Calculated results with some random noise added

Q: What does approximate HSE06 give for the N-on-O substitution directly beside substitutional S on the O site in monoclinic HfO2 (remark: a level of N_O–S_O may be missing)?
A: The position of the +1/-1 level above the VBM is 3.08 eV.

Q: What does approximate HSE06 give for the nearest-neighbour pair of N at a site normally held by O and Sr on the Zr sublattice in monoclinic ZrO2?
A: The binding energy for N_O(+1) + Sr_Zr(-2) → N_O–Sr_Zr(-1) is 0.88 eV.